A fitted model's guesses for materials that may not exist (not simulated directly).

Crystal & Space group & System & Functional & Remark & Result \\
\hline
monolayer InSe on Re(0001) & - & - & ML-r2SCAN+rVV10 with HSE06 band edges & this method failed a lab check & electron barrier 0.68 eV \\
amorphous Ga16Se63S21 & - & - & ML-r2SCAN+rVV10 & a learned potential made the glass & Young's modulus 16.7 GPa \\
Li2ZnGeS4 & Pmn21 & (110) surface & ML-r2SCAN meta-GGA & - & ionization potential 6.06 eV \\
CsAsIF3 & No. 12 & - & ML-HSE06 hybrid DFT & - & predicted band gap 4.34 eV \\
trigonal PtSe2(0001) covered by body-centered tetragonal In(110) & - & - & ML-r2SCAN+rVV10 & this method failed a lab check & work of separation 0.59 J/m² \\
Ni5Co3O16 & No. 166 & - & ML-r2SCAN meta-GGA & - & shear modulus 59 GPa \\
In2GeTe4 & P-3 & In migration by the interstitial mechanism, charge: 2, path: the easiest & ML-HSE06 on a learned potential's paths & - & migration barrier 0.70 eV \\
RbNa5Be8O11 & No. 2 & - & ML-r2SCAN meta-GGA & - & hole mass 6.5 m_e \\
Sc5Pb3 on Cd2SeTe(110) & - & - & ML-r2SCAN with HSE06 band edges & this method failed a lab check & electron barrier -0.40 eV \\
Ba3LaAl2CuSe8 & No. 159 & (10-12) facet & ML-r2SCAN+rVV10 & - & ionization potential 4.48 eV \\
NdGaFe3Cu6B4O20 & P1 & - & ML-HSE06 hybrid DFT & - & electronic permittivity 4.84 \\
CeCuGe2 & No. 63 & - & ML-r2SCAN meta-GGA & - & formation energy -0.61 eV/atom \\
La0.5Bi0.5Al0.25Sc0.75O3/BaSn0.5Ge0.5O3 on Ca0.5Pb0.5HfO3(001) & - & - & an ML model of a dielectric-dependent hybrid+SOC & this method failed a lab check & electron barrier from the first layer into the second -2.80 eV \\
Pt(TeO3)2 & No. 14 & (10-2) facet & ML-r2SCAN+rVV10 & - & ionization potential 6.09 eV \\
HfPd3/c-BN(110) interface & - & - & ML-r2SCAN meta-GGA & - & interface energy 3.90 J/m² \\
Ir2FeNb & No. 225 & (110) facet & ML-r2SCAN meta-GGA & - & adsorption energy of O by r2SCAN -1.27 eV \\